Mg2Ta2Be3Ru2Se9O6 (P-1, triclinic)
functional: ML-r2SCAN meta-GGA
shear modulus: 40.6 GPa

cubic AlAs(110) covered by tetragonal Ba3SiO5(112)
functional: ML-r2SCAN+rVV10
remark: this method failed a lab check
work of separation: 0.60 J/m²

ordered MgSn0.5Ge0.5N2 (P2_1/c, monoclinic), calculated at 300 K
functional: ML-r2SCAN meta-GGA
isotopically pure lattice thermal conductivity: 36 W/(m K)

Li in Pd at 750 K
functional: ML-r2SCAN meta-GGA
free energy of segregation to grain boundaries: -0.01 eV